ML estimates for real and hypothetical materials.

ML-hybrid DFT (HSE06) predicts that C<sub>8</sub>H<sub>16</sub>HgN<sub>6</sub>S<sub>2</sub> [C2/c, #15] has a predicted E<sub>g</sub> of 4.5 eV.